Estimated by a model fitted to DFT

surrogate HSE06 predicts that a nearest-neighbor pair of interstitial N and a K interstitial in 4H-SiC (remark: shallow levels aren't counted) has a transition level above valence band (+2/+1) of 0.47 eV.
ML-predicted HSE06 gives Mo occupying one Al site next to one Ti atom in place of a host Al atom in sapphire (Al2O3) (remark: shallow levels aren't counted) a 0/-1 level relative to the VBM of 5.95 eV.